# Neural-network predictions for possibly hypothetical materials (not calculations)

ML-r2SCAN run on F3Mn2P2 (C2/m, no. 12) finished: shear modulus = 20.3 GPa
ML-r2SCAN+rVV10 run on CuTa2S4 (P2_1/m, no. 11) finished: shear modulus = 43.1 GPa